crystal & functional & remark & conduction band offset of Ta$_{0.9}$Sm$_{0.1}$O$_{2.4}$ with respect to GaN [eV] \\
\hline
a-Ta$_{0.9}$Sm$_{0.1}$O$_{2.4}$/GaN interface & ML-r²SCAN with hybrid band edges & a learned potential made the glass; this method failed a lab check; 4f levels left out & 1.34 \\